At the ML-r2SCAN level, Al3In2Ga6Sn4 (Pm-3n, cubic) shows an estimated band gap of 0.00 eV.
According to ML-r2SCAN, Na2Li2Be3O5 (P-1, triclinic) has an estimated band gap of 5.13 eV.